To the reader: each result here is what a machine-learned model estimates the named functional would give, not a calculation or measurement. Some random noise has been added.

For reference, the ML-HSE06 attachment energy (one extra neutral interstitial joining a neutral cluster, positive if bound) for an interstitial O atom held at a single C3V defect in germanium is 1.8 eV.
For the Ru interstitial added to the Sb4V complex in germanium, the ML-HSE06 interstitial trapping energy (energy before capture minus energy after, neutral charge states throughout) is about 1.70 eV.
Entry for Sr on the Ge sublattice as a nearest neighbour of a single Ga atom replacing Si in SiGe, ordered as zinc blende (the real alloy is random): ML-HSE06 pairing energy (isolated neutral defects minus neutral pair, positive if bound) = about 0.9 eV.
Note that the ML-HSE06 neutral-state binding energy for the nearest-neighbour pair of the As_Si substitutional defect and an interstitial Ti atom in Si (Fd-3m) is 0.19 eV.
Going by ML-HSE06, the pair binding energy (neutral charge states, negative if unbound) for the Al_i defect with a single Zr atom replacing Ge as its nearest neighbour in germanium should be about 3.11 eV.
Note on a cluster of two Ge substituted next to a vacancy in Si with a single vanadium interstitial attached (remark: all defects neutral): interstitial-to-cluster binding energy with ML-HSE06 is about 3.3 eV.
Property: interstitial-to-cluster binding energy; system: germanium containing the Ni_i defect attached to a single S2V defect (remark: all defects neutral); ML-HSE06 value: 2.6 eV.
For Cl on a host lattice site and substitutional Al on neighbouring sites in germanium, the neutral-pair binding energy (positive when the pair is more stable than its separate neutral parts) expected from ML-HSE06 is about 1.35 eV.
